Estimated by a model fitted to DFT

Compound; Theory; Work of separation [J/m²]
orthorhombic PdGe (011)/hexagonal Ta₂GaC (0001); surrogate r2SCAN+rVV10; 3.52
tetragonal Pa (110)/cubic PtIn₂ (111); surrogate r2SCAN+rVV10; 2.62